README: all listed values are machine-learned estimates of what the stated method would give and should not be cited as calculations or measurements. Some random noise has been added.

This section concerns a nearest-neighbor Cl_O–Mn_i pair in Si2N2O (Cmc2_1), whose pair binding energy for neutral defects (positive means attraction) in ML-hybrid DFT (HSE06) is 0.72 eV.
For a vacancy of O next to Sr on La's site in hexagonal La2O3 (P-3m1), the ML-hybrid DFT (HSE06) binding energy Eb (neutral pair from neutral constituents, positive means attraction) is 4.15 eV.
Within ML-hybrid DFT (HSE06), the association energy for neutral pair from neutral constituents (energy cost of separating the pair) for a tin substitutional on gallium paired with a calcium substitutional on gallium in monoclinic Ga$_2$O$_3$ comes to about 3.4 eV.
ML-hybrid DFT (HSE06) | a pair made of a hydrogen dopant on an oxygen site and a vacancy on the oxygen sublattice (H_O–V_O) in rhombohedral perovskite LaAlO3 | pair binding energy for neutral pair from neutral constituents (energy cost of separating the pair) | 2.0 eV
